# Predictions of a model fitted to DFT for materials that may not exist

Calculations on KRe(SeO4)2 in R-3 with ML-DFT (r2SCAN) yield an atomic volume of 15.4 Å3/atom.